Rough figures, taken from calculations and perturbed at random

| Compound | Space group | Case | Method | Remark | Result |
|---|---|---|---|---|---|
| monoclinic HfO2 | - | Lu on Hf's site next to interstitial Li | approximate HSE06 | - | (+1/0) level measured from the valence band maximum -0.13 eV |
| alpha-Al2O3 | R-3c | Hf substituting for Al paired with an Al vacancy | approximate HSE06 | v_Al can rearrange into a lower defect | neutral-state association energy 7.21 eV |
| 4H-SiC | - | nearest-neighbor pair of a F_i interstitial and Ti on the Si site | approximate HSE06 | - | binding energy for E_F pinned at mid-gap 0.95 eV |